ML estimates for possibly hypothetical materials (not calculations)

Within ML-DFT (r2SCAN), neutral V_Ca in Sr2Ca9Cr3Au3 in #83 (Ca-rich chemical potentials) is found to have a formation energy of 1.13 eV.
Within ML-DFT (r2SCAN), neutral V_Pd in MnPd4Cu3 in #139 (Pd-rich chemical potentials) is found to have a formation energy of 1.57 eV.
Within ML-DFT (r2SCAN), neutral V_Te in Cu2MnTe2 in #216 (Te-rich chemical potentials) is found to have a formation energy of 2.70 eV.
Neutral V_I in Cs4AgI3 in #123 (I-rich chemical potentials) was studied in ML-r2SCAN+rVV10, where its formation energy equals 3.66 eV.
Neutral V_Sb in Sb2Pt3Al in #123 (Sb-rich chemical potentials) was studied in ML-DFT (r2SCAN), where its formation energy equals 0.88 eV.
Neutral V_Na in Na8SnSb4 in #227 (Na-rich chemical potentials) was studied in ML-r2SCAN+rVV10, where its formation energy equals 1.44 eV.
Within ML-DFT (r2SCAN), neutral V_Se in spinel ZnAl2Se4 (Se-rich chemical potentials) is found to have a formation energy of 3.54 eV.
Within ML-DFT (r2SCAN), a neutral O vacancy in C16H17BrO4 in P21 (O-rich) is found to have a formation energy of 2.27 eV.
Neutral V_Te in Ag3BiTe3 in #148 (Te-rich chemical potentials) was studied in ML-r2SCAN+rVV10, where its formation energy equals 1.68 eV.
Neutral v_N in LaV2N3 in #71 (N-rich chemical potentials) was studied in ML-DFT (r2SCAN), where its formation energy equals 2.47 eV.
Neutral V_Cu in CuInO(AsO4) in #62 (Cu-rich chemical potentials) was studied in ML-DFT (r2SCAN), where its formation energy equals 3.42 eV.
Within ML-DFT (r2SCAN), neutral V_La in LaIrSb2 in #63 (La-rich chemical potentials) is found to have a formation energy of 4.12 eV.
Neutral V_Pd in LuPdGa2 in #63 (Pd-rich chemical potentials) was studied in ML-DFT (r2SCAN), where its formation energy equals 2.44 eV.
Neutral V_As in TiNiAs in #62 (As-rich chemical potentials) was studied in ML-DFT (r2SCAN), where its formation energy equals 3.23 eV.
Within ML-DFT (r2SCAN), a neutral Ca vacancy in NaCaBiMoO6 in P21 (Ca-rich) is found to have a formation energy of 8.83 eV.
Neutral V_Ce in Ca2MnCeS6 in #14 (Ce-rich chemical potentials) was studied in ML-DFT (r2SCAN), where its formation energy equals 7.94 eV.
Neutral V_Ag in Li7K2Ag2TlAs4 in #8 (Ag-rich chemical potentials) was studied in ML-r2SCAN+rVV10, where its formation energy equals 0.80 eV.
Neutral V_N in Li2HfN2 in #164 (N-rich chemical potentials) was studied in ML-DFT (r2SCAN), where its formation energy equals 4.68 eV.
A neutral Si vacancy in Ti4Ge3Si in P21/m (Si-rich) was studied in ML-DFT (r2SCAN), where its formation energy equals 2.25 eV.
Neutral V_Ca in CaY3C6 in #161 (Ca-rich chemical potentials) was studied in ML-DFT (r2SCAN), where its formation energy equals 2.18 eV.
Neutral V_Sn in In4SnSe2S6 in #8 (Sn-rich chemical potentials) was studied in ML-r2SCAN+rVV10, where its formation energy equals 3.54 eV.
Within ML-DFT (r2SCAN), neutral V_N in Ca6Cu3TcN4 in #127 (N-rich chemical potentials) is found to have a formation energy of 2.67 eV.
Within ML-r2SCAN+rVV10, neutral V_Te in SrLa5Te8 in #82 (Te-rich chemical potentials) is found to have a formation energy of 3.82 eV.
A neutral P vacancy in NiFe3O(PO4)3 in P21/m (P-rich) was studied in ML-r2SCAN+U, where its formation energy equals 12.14 eV.